{"formula": "europium(II) chloride", "sg": "#225", "case": "neutral vacant Cl site (Va_Cl), Cl-rich", "xc": "ML-r²SCAN", "ΔE_f [eV]": 4.77}
{"formula": "NiPr2Sn", "sg": "#123", "case": "neutral vacant Sn site (Va_Sn), Sn-rich", "xc": "ML-r²SCAN", "ΔE_f [eV]": 2.02}
{"formula": "Hf2KO6Sb", "sg": "#99", "case": "neutral vacant O site (Va_O), O-rich", "xc": "ML-r²SCAN", "ΔE_f [eV]": 5.06}
{"formula": "GeTa3", "sg": "#82", "case": "neutral vacant Ge site (Va_Ge), Ge-rich", "xc": "ML-r²SCAN", "ΔE_f [eV]": 3.64}
{"formula": "Ce3V3In6O20", "sg": "Cmmm", "case": "neutral O vacancy, O-rich", "xc": "ML-r²SCAN", "ΔE_f [eV]": 3.92}
{"formula": "B4GdRe", "sg": "#55", "case": "neutral vacant Gd site (Va_Gd), Gd-rich", "xc": "ML-r²SCAN", "ΔE_f [eV]": 4.88}
{"formula": "Ge2Mg2Sr", "sg": "#139", "case": "neutral vacant Sr site (Va_Sr), Sr-rich", "xc": "ML-r²SCAN", "ΔE_f [eV]": 2.47}
{"formula": "C3Cr2Y2", "sg": "#12", "case": "neutral vacant Cr site (Va_Cr), Cr-rich", "xc": "ML-r²SCAN", "ΔE_f [eV]": 2.79}
{"formula": "ScPtZn", "sg": "Cmcm", "case": "neutral Sc vacancy, Sc-rich", "xc": "ML-r²SCAN", "ΔE_f [eV]": 3.53}
{"formula": "As4GaK4Na8P", "sg": "#187", "case": "neutral vacant K site (Va_K), K-rich", "xc": "ML-r²SCAN", "ΔE_f [eV]": 1.51}
{"formula": "thulium monotelluride", "sg": "#225", "case": "neutral vacant Te site (Va_Te), Te-rich", "xc": "ML-r2SCAN+rVV10", "ΔE_f [eV]": 3.42}
{"formula": "silicon carbide", "sg": "#216", "case": "neutral vacant C site (Va_C), C-rich", "xc": "ML-r²SCAN", "ΔE_f [eV]": 4.72}
{"formula": "Al2SiS", "sg": "I-42d", "case": "neutral S vacancy, S-rich", "xc": "ML-r2SCAN+rVV10", "ΔE_f [eV]": 4.26}
{"formula": "Al3O20Pu5Ti2", "sg": "#15", "case": "neutral vacant Al site (Va_Al), Al-rich", "xc": "ML-r²SCAN", "ΔE_f [eV]": 10.15}
{"formula": "B2CaSe6Si", "sg": "#1", "case": "neutral vacant Se site (Va_Se), Se-rich", "xc": "ML-r²SCAN", "ΔE_f [eV]": 2.21}
{"formula": "Cs2MgS4Zn2", "sg": "#14", "case": "neutral vacant S site (Va_S), S-rich", "xc": "ML-r²SCAN", "ΔE_f [eV]": 3.53}
{"formula": "H26ORb28", "sg": "#160", "case": "neutral vacant Rb site (Va_Rb), Rb-rich", "xc": "ML-r2SCAN+rVV10", "ΔE_f [eV]": 1.32}
{"formula": "copper(II) hexafluorotitanate", "sg": "#71", "case": "neutral vacant Cu site (Va_Cu), Cu-rich", "xc": "ML-r2SCAN+U", "ΔE_f [eV]": 5.06}
{"formula": "HfPd3", "sg": "#139", "case": "neutral vacant Hf site (Va_Hf), Hf-rich", "xc": "ML-r²SCAN", "ΔE_f [eV]": 4.23}
{"formula": "Ag2SiW", "sg": "#131", "case": "neutral vacant Ag site (Va_Ag), Ag-rich", "xc": "ML-r²SCAN", "ΔE_f [eV]": 0.38}
{"formula": "As4Ca3Sr2Zn", "sg": "#6", "case": "neutral vacant As site (Va_As), As-rich", "xc": "ML-r²SCAN", "ΔE_f [eV]": 3.51}
{"formula": "CsNdSe2", "sg": "#166", "case": "neutral vacant Se site (Va_Se), Se-rich", "xc": "ML-r2SCAN+rVV10", "ΔE_f [eV]": 4.87}
{"formula": "AgGe4Hf2Ti", "sg": "#17", "case": "neutral vacant Ge site (Va_Ge), Ge-rich", "xc": "ML-r²SCAN", "ΔE_f [eV]": 1.38}
{"formula": "C14H12LaN5O8", "sg": "#15", "case": "neutral vacant N site (Va_N), N-rich", "xc": "ML-r2SCAN+rVV10", "ΔE_f [eV]": 1.18}
{"formula": "CaCdSe2", "sg": "#166", "case": "neutral vacant Se site (Va_Se), Se-rich", "xc": "ML-r²SCAN", "ΔE_f [eV]": 3.38}
{"formula": "Ca3IrO6Sr", "sg": "#5", "case": "neutral vacant O site (Va_O), O-rich", "xc": "ML-r²SCAN", "ΔE_f [eV]": 3.96}
{"formula": "zinc thiochromite", "sg": "#227", "case": "neutral vacant Zn site (Va_Zn), Zn-rich", "xc": "ML-HSE", "ΔE_f [eV]": 3.42}
{"formula": "COTi3", "sg": "#15", "case": "neutral vacant Ti site (Va_Ti), Ti-rich", "xc": "ML-r²SCAN", "ΔE_f [eV]": 3.21}
{"formula": "TiZr3O8", "sg": "Immm", "case": "neutral Zr vacancy, Zr-rich", "xc": "ML-r²SCAN", "ΔE_f [eV]": 15.29}
{"formula": "BaPdW2", "sg": "Cmcm", "case": "neutral Pd vacancy, Pd-rich", "xc": "ML-r²SCAN", "ΔE_f [eV]": 2.18}
{"formula": "La2O6RuZn", "sg": "#14", "case": "neutral vacant O site (Va_O), O-rich", "xc": "ML-r²SCAN", "ΔE_f [eV]": 4.29}
{"formula": "magnesium sulfide", "sg": "#129", "case": "neutral vacant Mg site (Va_Mg), Mg-rich", "xc": "ML-r2SCAN+rVV10", "ΔE_f [eV]": 5.22}